Estimates, from a fitted model

For each compound: ML-estimated thermal conductivity [W/(m K)]; ML-estimated bulk modulus [GPa]; ML-estimated melting point [K]; ML-estimated Debye θ [K]
Cu0.88Ag0.085Rb0.015InTe2, 2.34 40.3 1025 189
Na2PdSe2, 1.55 34.4 975 207
Y0.93Er0.07LiF4, 4.93 81 1093 422
KSrSb, 1.45 25.3 1344 201
Sm2Yb2Lu2Si6O21, 3.91 149 2180 473
BiPSe4, 1.01 28.6 867 162
Gd2.97Pb0.03Fe5O12, 4.43 157 1869 493
HoH2BrO2, 1.65 59 1016 311
Li2MoSeO6 (P213), 1.57 36.6 850 340
Gd2SiBr2, 1.83 29.9 1420 201
SmHg3AsS7, 0.493 42.2 1020 190
FeO4Mo2 (C2/m), 5.3 166 1760 397
K2RbI3, 1.46 11.6 859 119
SeF6, 1.47 6.9 154 152
Pb2Bi2O7, 1.70 133 1281 296
Ba14GeBi11, 0.53 29.1 1361 134
LiSe3, 1.33 21.1 604 198
SrMg2As2, 5.8 48.6 1755 346
Sc4Si3, 3.55 97 1913 503
SrSnSe2, 0.95 42.6 1306 212
Ca6Bi43W4, 4.40 43.2 699 116
Mg2Si0.49Ge0.51, 4.08 54 1339 520
Sr4TeSe3, 4.28 43.8 2146 243
Cu0.55Ag0.4Ga0.5In0.5Te2, 1.72 42.4 1017 192